ML-r2SCAN+rVV10 predicts that a pair of Cu_Ge and Ge_Cu antisite defects in Cu3GeTe4 (P-43m, no. 215) (charge: 0) has an energy required to interchange two atoms on nearby lattice sites of 0.94 eV.
ML-r²SCAN gives Tb and Pd on each other's sites in TbPdGe (P4/nmm) (charge: 0) an energy required to interchange two atoms on nearby lattice sites of 2.72 eV.